# Neural-network predictions (not calculations)

ML-r2SCAN+rVV10 run on a-Se0.6Ge0.25Si0.15 (remark: a learned potential made the glass) finished: formation energy = -0.26 eV/atom
ML-r2SCAN+rVV10 run on a-Ti0.84Ga0.08Ta0.08O2 (remark: a learned potential made the glass) finished: formation energy = -3.19 eV/atom
ML-r2SCAN+rVV10 run on amorphous Hf79Si13Ba8 oxide (remark: a learned potential made the glass) finished: formation energy = -3.61 eV/atom
ML-r2SCAN+rVV10 run on amorphous Ga10Sb5Se85 (remark: a learned potential made the glass) finished: formation energy = -0.10 eV/atom
ML-r2SCAN+rVV10 run on a-Se0.33Ge0.29In0.19Sb0.19 (remark: a learned potential made the glass) finished: formation energy = -0.15 eV/atom
ML-r2SCAN+rVV10 run on a-Sn0.54In0.41Si0.05O1.8 (remark: a learned potential made the glass) finished: formation energy = -1.82 eV/atom
ML-r2SCAN+rVV10 run on a-W0.54Pb0.36Zr0.1O2.18 (remark: a learned potential made the glass) finished: formation energy = -2.27 eV/atom
ML-r2SCAN+rVV10 run on amorphous Si74P21Ge5 oxide (remark: a learned potential made the glass) finished: formation energy = -2.74 eV/atom
ML-r2SCAN+rVV10 run on a-In0.4Sn0.32Hf0.16Zn0.12O1.68 (remark: a learned potential made the glass) finished: formation energy = -2.09 eV/atom
ML-r2SCAN+rVV10 run on amorphous carbon-hydrogen (51 at.% C and 49 at.% H, 2.481 g/cc) (remark: a learned potential made the glass) finished: formation energy = 0.22 eV/atom
ML-r2SCAN+rVV10 run on amorphous Hf93Y7 oxynitride with 18% N (remark: a learned potential made the glass) finished: formation energy = -3.36 eV/atom
ML-r2SCAN+rVV10 run on amorphous silicon-carbon-nitrogen-hydrogen (29 at.% Si, 22 at.% C, 15 at.% N and 34 at.% H, 2.510 g/cc) (remark: a learned potential made the glass) finished: formation energy = -0.27 eV/atom
ML-r2SCAN+rVV10 run on a-Se0.68Cr0.13Ta0.12Ge0.07 (remark: a learned potential made the glass) finished: formation energy = -0.48 eV/atom
ML-r2SCAN+rVV10 run on amorphous silicon lanthanum aluminum oxynitride (La/(Si+La+Al) = 0.32, Al/(Si+La+Al) = 0.08, N/(N+O) = 0.31) (remark: a learned potential made the glass) finished: formation energy = -2.66 eV/atom
ML-r2SCAN meta-GGA run on Co0.49Cr0.27Zr0.24 metallic glass (remark: a learned potential made the glass) finished: formation energy = 0.13 eV/atom
ML-r2SCAN+rVV10 run on amorphous Sn81Zn19 oxide (remark: a learned potential made the glass) finished: formation energy = -1.71 eV/atom
ML-r2SCAN+rVV10 run on a-Hf0.46Mg0.27Sr0.14Zr0.13O1.59 (remark: a learned potential made the glass) finished: formation energy = -3.50 eV/atom
ML-r2SCAN+rVV10 run on a-Ta0.63B0.29La0.08O2.13 (remark: a learned potential made the glass) finished: formation energy = -2.95 eV/atom
ML-r2SCAN+rVV10 run on amorphous Ta70Al20W10 oxide (remark: a learned potential made the glass) finished: formation energy = -2.96 eV/atom
ML-r2SCAN+rVV10 run on a-SnZnInOx (Sn:Zn:In = 48:27:25) (remark: a learned potential made the glass) finished: formation energy = -1.72 eV/atom
ML-r2SCAN meta-GGA run on Ta0.69Co0.22P0.09 metallic glass (remark: a learned potential made the glass) finished: formation energy = -0.10 eV/atom
ML-r2SCAN+rVV10 run on a-Y0.5Si0.44Ca0.06O1.69 (remark: a learned potential made the glass) finished: formation energy = -3.48 eV/atom
ML-r2SCAN+rVV10 run on a-Ga0.57Mg0.19Sb0.14Te0.1 (remark: a learned potential made the glass) finished: formation energy = -0.07 eV/atom
ML-r2SCAN+rVV10 run on a-Ge0.55Zn0.27Si0.18O1.73 (remark: a learned potential made the glass) finished: formation energy = -1.93 eV/atom